Within ML-r2SCAN+rVV10, ZnTiO [P4/nmm] is found to have an E_coh per atom of 4.89 eV/atom.
PtP2O6 [Pmna] was studied in ML-r²SCAN, where its minimum lattice thermal conductivity equals 0.784 W/(m K).
Within ML-r2SCAN shifted to the HSE06 gap, Rb2BaSe2O6 [R-3m] is found to have a Δn (long-wavelength limit) of 0.121.
Mn3Rh [I4/mmm] was studied in ML-r²SCAN, where its current spin polarization equals -13 %.